Throughout this document, values are a machine-learned model's estimates of what the named functional would produce, not calculations or measurements. Some random noise has been added.

Q: What is the surrogate HSE06 pair binding energy for the nearest-neighbour configuration of Bi occupying one Se site and an extra Ti atom between lattice sites in zinc-blende ZnSe (remark: all defects neutral)? A: 2.9 eV.
According to surrogate HSE06, the capture energy (drop in energy on adding one neutral interstitial to the neutral cluster) for Fe at an interstitial site bound to the vacancy-centred MgV cluster in silicon equals about 2.02 eV.
Property: interfacial work of separation (both surfaces relaxed, impurity retained by the one that binds it more strongly); system: Re(0001) in contact with MoC(10-10) (tungsten carbide structure) across an interface containing 9.8e14 atoms/cm² of C (remark: this method has passed no lab check, and failed one on pairs that react); surrogate r2SCAN+rVV10 value: about 4.1 J/m².
When interstitial Ru at the interface of Si(001) with an overlayer of Ir (remark: an idealized interface) is treated with surrogate r2SCAN, the interfacial dopant segregation energy is -2.59 eV.
Our surrogate r2SCAN+rVV10 estimate of the work of adhesion (energy per area to part the interface into relaxed surfaces, leaving the impurity where the energy is lower) for Ag(111) on tetragonal zirconia-type ZrO2(001) with 2.3e14 F atoms per square centimetre where the two meet (remark: this method failed a lab check: a work of adhesion's change between two substrates) is 1.1 J/m².
For reference, the surrogate HSE06 defect-defect binding energy for the Sr_Zn substitutional defect as a nearest neighbour of one Zn atom in an interstitial position in wurtzite ZnO (remark: all defects neutral) is 0.5 eV.
For the solute segregation energy (energy with the dopant at its preferred interface site less that with it in the semiconductor) for an interface between LaGe and Si(111) containing Mg on a host lattice site (remark: an idealized interface), the surrogate r2SCAN value is about -2.7 eV.
For a single B atom replacing Y with N substituting for O as its nearest neighbour in Y2O3 (Ia-3), the surrogate HSE06 association energy (energy released on pairing, with all species neutral) is 1.15 eV.
